Estimates for ideal, clean interfaces

We ran ML-r2SCAN+rVV10 on R-3m LiPb(10-11) on I-42d CaGeN2(001) (remark: this method failed a lab check: work of separation) and found that its interfacial work of separation is 1.47 J/m^2.
We ran ML-r2SCAN+rVV10 on a Li(110) coating on NiGe(011) (remark: this method has passed no lab check, and failed one on pairs that react) and found that its interfacial work of separation is 2.28 J/m^2.
We ran ML-r2SCAN+rVV10 on cubic YPt<sub>3</sub>(110)/tetragonal TaAs(103) and found that its interfacial work of separation is 3.23 J/m^2.
We ran ML-r2SCAN+rVV10 on Fm-3m Co2MnSn(110) on P6/mmm TaB2(10-11) and found that its interfacial work of separation is 3.53 J/m^2.
We ran ML-r2SCAN+rVV10 on fcc Th(111)/rhombohedral PdCoO<sub>2</sub>(0001) and found that its interfacial work of separation is 5.64 J/m^2.
When fcc Pd(111)/hexagonal MnTe(0001) is calculated with ML-r2SCAN+rVV10 (remark: this method failed a lab check: work of separation), the interfacial work of separation is 2.03 J/m^2.
When Fm-3m Pt(100) on C2/m MgV2O6(001) is calculated with ML-r2SCAN+rVV10 (remark: this method failed a lab check: work of separation), the interfacial work of separation is 1.07 J/m^2.
When Pm-3m NbIr3(100) on Pmc21 AlInN2(100) [wurtzite (11-20)] is calculated with ML-r2SCAN+rVV10 (remark: this method failed a lab check: work of separation), the interfacial work of separation is 4.34 J/m^2.
When C40 TaGe<sub>2</sub>(10-10)/cubic GaSb(110) is calculated with ML-r2SCAN+rVV10 (remark: this method failed a lab check: work of separation), the interfacial work of separation is 1.5 J/m^2.
When a Pd(111) coating on Nb<sub>2</sub>C(0001) is calculated with ML-r2SCAN+rVV10 (remark: this method has passed no lab check, and failed one on pairs that react), the interfacial work of separation is 5.4 J/m^2.
We ran ML-r2SCAN+rVV10 on orthorhombic MgSiN<sub>2</sub>(100)/rhombohedral Y<sub>6</sub>WO<sub>12</sub>(01-12) and found that its interfacial work of separation is 2.01 J/m^2.
We ran ML-r2SCAN+rVV10 on I4/mmm In(101) on F-43m TiNiSn(110) (remark: this method failed a lab check: work of separation) and found that its interfacial work of separation is 2.02 J/m^2.